{"compound": "Ag2 Al2 Pd1 Zn4", "space_group": "I4/mmm", "method": "ML-r²SCAN", "F_vib(50 K) [meV per atom]": 26.0}
{"compound": "C1 Ce1 F1 O3", "space_group": "P-62c", "method": "ML-r2SCAN+U", "F_vib(50 K) [meV per atom]": 90.8}
{"compound": "Na2 O3 Pt1", "space_group": "Fddd", "method": "ML-r²SCAN", "F_vib(50 K) [meV per atom]": 63.2}
{"compound": "Ir6 Rh2 Sb1 Sn3 Sr1 Zn2", "space_group": "P4/nmm", "method": "ML-r²SCAN", "F_vib(50 K) [meV per atom]": 24.6}
{"compound": "Be4 H11 K1 Mg1", "space_group": "P4/nmm", "method": "ML-r²SCAN", "F_vib(50 K) [meV per atom]": 167.5}
{"compound": "Bi1 Cu2 O6 V1", "space_group": "Pnma", "method": "ML-r²SCAN", "F_vib(50 K) [meV per atom]": 64.7}
{"compound": "Au1 Hf1", "space_group": "Cmcm", "method": "ML-r²SCAN", "F_vib(50 K) [meV per atom]": 18.3}
{"compound": "PH2F3", "space_group": "Imm2", "method": "ML-r2SCAN+rVV10", "F_vib(50 K) [meV per atom]": 131.0}